Estimates, from a fitted model

Columns: ML-estimated maximum zone-centre phonon frequency [wavenumbers]; ML-estimated thermal conductivity [W/(m K)]
PbCs2F6 = 516 1.17
Na0.4Li3.6As2O7 = 957 2.23
Ir0.7Cr0.3O2 = 767 29.3
Ba2KO = 238 10.8
P2O [C2/m] = 839 13.3
Ho6NaSb2ClO8 = 647 1.58
ReCs2Br6 = 234 0.56
Cd3O50C8 = 1853 1.59
SnBaGe2O7 [C2] = 911 2.55
Ga2S5Zn2 = 446 3.14
TaCuO(CrO4) = 847 3.55
Sn2SeI2 = 156 0.50
Ge3PO4F3 = 1062 2.14
PtFeO2 = 686 93
NdFe3Ga4S12 = 421 1.61
GaSr3BaGeH7 = 1234 1.48